* KCl(100)/IrP$_3$(110) heterojunction: ML-r²SCAN+rVV10 with HSE06 band edges valence band offset ΔE$_v$ (positive if lower in the substrate) -4.42 eV
* In2 Si1 Te1 (space group I$\bar{4}$2d, #122), Sn$_\text{In}$: ML-r²SCAN+rVV10 with HSE06 band edges (remark: further charges may be stable) (+/0) donor level above the valence band 0.98 eV
* amorphous Ti91Y9 oxide: ML-r²SCAN+rVV10 (remark: a learned potential made the glass) density 4.08 g/cm³
* InGaP (50% In)/AlGaSb (50% Al) heterojunction, strained to InP (001): ML-HSE06 + SOC (remark: this method failed a lab check) conduction band offset ΔE$_c$ (positive if lower in the first layer) 0.42 eV
* Mg1 O6 P2 (space group C2/c, #15), N$_\text{O}$: ML-DD-RSH-CAM (remark: further charges may be stable) (0/-) acceptor level above the valence band 4.44 eV
* Pt, isolated Ti impurity: ML-DFT (r2SCAN) heat of solution with respect to the pure elemental solute -4.15 eV
* HfIr3 on InGaP2(001): ML-r²SCAN with HSE06 band edges (remark: this method failed a lab check) Φ$_{Bn}$ 0.73 eV
* CaPd3Ge (space group P4mm), (110) surface: ML-DFT (r2SCAN) surface energy γ 1.18 J/m²
* β-Al$_{0.75}$In$_{0.25}$GaO$_3$/β-(Al$_{0.75}$Ga$_{0.25}$)$_2$O$_3$ heterojunction, strained to β-Ga$_2$O$_3$ (010): an ML model of a dielectric-dependent hybrid + SOC (remark: this method failed a lab check) conduction band offset ΔE$_c$ (positive if lower in the first layer) 0.95 eV
* β-(Al$_{0.375}$Ga$_{0.625}$)$_2$O$_3$/β-Al$_{1.5}$In$_{0.25}$Ga$_{0.25}$O$_3$ heterojunction, strained to β-Al$_{0.25}$Ga$_{1.75}$O$_3$ (001): an ML model of a dielectric-dependent hybrid + SOC (remark: this method failed a lab check) valence band offset ΔE$_v$ (positive if lower in the second layer) 0.23 eV
* Ni2Pd6Sb (space group C2/m): ML-DFT (r2SCAN) ΔH$_f$ -0.15 eV atom⁻¹
* AuZn (space group Cmcm), (041) surface: ML-DFT (PBEsol) work function Φ 4.67 eV
* Ca2 La1 Mg5 (space group I4/mmm, #139): ML-DFT (r2SCAN) Drude plasma energy ħΩ_p 3.34 eV
* Ca1 Cs2 Te5 Y2 (space group R3m, #160): ML-r²SCAN+rVV10 ΔH$_f$ -1.69 eV atom⁻¹
* Eu3 O6 Sb1 (space group R$\bar{3}$, #148): ML-DFT (r2SCAN) bulk modulus 118 GPa
* Hf6PtAl2 (space group P-62m): ML-DFT (r2SCAN) Drude plasma energy ħΩ_p 3.96 eV
* ZnSTe (37.5% Te)/Cd$_{0.375}$Mg$_{0.625}$S$_{0.75}$Se$_{0.25}$ heterojunction, strained to Ge (110): ML-HSE06 + SOC (remark: this method failed a lab check) valence band offset ΔE$_v$ (positive if lower in the second layer) 1.24 eV
* non-crystalline Si$_{17.4}$La$_{12.4}$Ta$_{5.7}$O$_{58}$N$_{6.4}$: ML-DFT (r2SCAN) (remark: a learned potential made the glass) predicted band gap E$_g$ including band-tail states 3.60 eV
* Ca3 Sn3 Zn8 (space group Immm, #71), zinc–tin anti-site defect pair, charge: 0: ML-DFT (r2SCAN) site-exchange energy for two neighboring atoms 0.22 eV
* Ga1 S1 (space group P6$_3$/mmc, #194): ML-r²SCAN+rVV10 r2SCAN-BTE orientationally averaged lattice thermal conductivity at 300 K in the isotopically pure limit 29.5 W/m·K
* Nb1 O4 Sb1 (space group P$\bar{1}$, #2): ML-hybrid DFT (HSE06) predicted band gap 3.43 eV
* Ca9 Pd32 Sc3 Zn4 (space group Cc, #9): ML-DFT (r2SCAN) resistivity ρ at 300 K 23.4 micro-ohm cm
* amorphous As30S37Te33: ML-r²SCAN+D3 (remark: a learned potential made the glass) per-atom formation energy 0.02 eV atom⁻¹
* HgGa4As4S (space group I-4), Hg vacancy: ML-hybrid DFT (HSE06) (remark: further charges may be stable) (0/-) acceptor level above the valence band 0.04 eV